Estimates for ideal, clean interfaces

Q: What does ML-predicted r2SCAN+rVV10 give for Rh (001) deposited on Ta2C (01−11) (remark: this method has passed no lab check, and failed one on pairs that react)?
A: The reversible work per unit area to separate the interface into two free surfaces is 5.08 J/m2.

Q: What does ML-predicted r2SCAN+rVV10 give for I41/amd YSi2(101) on I4/mmm VNi3(112)?
A: The work per unit area to separate the interface into two free surfaces is 3.64 J/m2.

Task: estimate the ML-predicted r2SCAN+rVV10 result for Cmcm BaPd(010) on P42/m PdS(001) (remark: this method failed a lab check: work of separation).
Answer: work per unit area to separate the interface into two free surfaces 1.98 J/m2

Q: What does ML-predicted r2SCAN+rVV10 give for the orthorhombic PtGe (011)/cubic ZrRh3 (100) interface?
A: The work per unit area to separate the interface into two free surfaces is 3.36 J/m2.